ML-r2SCAN+U gives Ag₆Co₅Hf₂P₆O₂₄F₁₈ (P1) a hole DOS mass mdh of 7.4 m0.